# Neural-network predictions for real and hypothetical materials

With ML-r2SCAN meta-GGA, we obtain for the point defect Vac_As⁰ in Ti4Al6GaAs5 in #20 (As-rich regime) a total moment difference (final − initial) of 0.02 μB.
With ML-r²SCAN+rVV10, we obtain for the point defect Vac_Te⁰ in NdSiTe in #129 (Te-rich regime) (remark: 4f moments left out) a total moment difference (final − initial) of 0.00 μB.
With ML-r2SCAN meta-GGA, we obtain for the point defect Vac_B⁰ in MgBON in #29 (B-rich regime) a total moment difference (final − initial) of 0.99 μB.
With ML-r2SCAN meta-GGA, we obtain for the point defect Vac_Y⁰ in YBiO4 in #15 (Y-rich regime) a total moment difference (final − initial) of 1.01 μB.
With ML-r2SCAN meta-GGA, we obtain for the point defect Vac_W⁰ in Ag3NWO3 in #161 (W-rich regime) a total moment difference (final − initial) of 0.40 μB.
Calculations on the point defect Vac_Ac⁰ in Ac3MnAl2N in #227 (Ac-rich regime) with ML-r2SCAN meta-GGA yield a total moment difference (final − initial) of 0.16 μB.
Calculations on a neutral O vacancy in Sc2CrO6 in P42/mnm (O-rich) with ML-r2SCAN meta-GGA yield a total moment difference (final − initial) of 2.18 μB.
With ML-r2SCAN meta-GGA, we obtain for the point defect Vac_O⁰ in In3FeO6 in #148 (O-rich regime) a total moment difference (final − initial) of 0.00 μB.
With ML-r2SCAN meta-GGA, we obtain for the point defect Vac_Li⁰ in Li2InAl in #51 (Li-rich regime) a total moment difference (final − initial) of 0.00 μB.
With ML-r2SCAN meta-GGA, we obtain for the point defect Vac_Hf⁰ in HfTiNi2 in #11 (Hf-rich regime) a total moment difference (final − initial) of 0.01 μB.
Calculations on the point defect Vac_S⁰ in BaMn3S4 in #11 (S-rich regime) with ML-r2SCAN meta-GGA yield a total moment difference (final − initial) of 0.00 μB.
With ML-r2SCAN meta-GGA, we obtain for the point defect Vac_Hf⁰ in Hf5Si3P in #193 (Hf-rich regime) a total moment difference (final − initial) of 0.00 μB.
With ML-r2SCAN meta-GGA, we obtain for the point defect Vac_Ni⁰ in YNi3S4 in #223 (Ni-rich regime) a total moment difference (final − initial) of 0.01 μB.
Calculations on the point defect Va_V⁰ in KCaV3O9 in #2 (V-rich regime) with ML-r2SCAN meta-GGA yield a total moment difference (final − initial) of 0.98 μB.
With ML-r2SCAN meta-GGA, we obtain for the point defect Vac_N⁰ in ThHf2N3 in #164 (N-rich regime) a total moment difference (final − initial) of 0.00 μB.
Calculations on a neutral As vacancy in BaAgAs in P63/mmc (As-rich) with ML-r²SCAN+rVV10 yield a total moment difference (final − initial) of 0.33 μB.
With ML-r²SCAN+rVV10, we obtain for the point defect Vac_Si⁰ in Ag2CaSiTe4 in #121 (Si-rich regime) a total moment difference (final − initial) of 0.01 μB.
Calculations on the point defect Vac_O⁰ in SrIn(BO3)F2 in #176 (O-rich regime) with ML-r2SCAN meta-GGA yield a total moment difference (final − initial) of 0.00 μB.
With ML-r2SCAN meta-GGA, we obtain for the point defect Vac_Cu⁰ in LuCuO3 in #57 (Cu-rich regime) a total moment difference (final − initial) of 1.00 μB.
Calculations on the point defect Vac_Bi⁰ in BiTiS2 in #166 (Bi-rich regime) with ML-r2SCAN meta-GGA yield a total moment difference (final − initial) of 0.00 μB.
With ML-r2SCAN meta-GGA, we obtain for the point defect Vac_Ge⁰ in LaCu2Ge2 in #139 (Ge-rich regime) a total moment difference (final − initial) of 0.00 μB.
Calculations on the point defect Vac_Zr⁰ in Ba2Zr7O16 in #148 (Zr-rich regime) with ML-r2SCAN meta-GGA yield a total moment difference (final − initial) of 0.03 μB.
Calculations on the point defect Vac_La⁰ in La3Si6N11 in #100 (La-rich regime) with ML-r2SCAN meta-GGA yield a total moment difference (final − initial) of 1.24 μB.
With ML-r2SCAN meta-GGA, we obtain for the point defect Vac_Nb⁰ in Nb14AuS2 in #148 (Nb-rich regime) a total moment difference (final − initial) of 0.00 μB.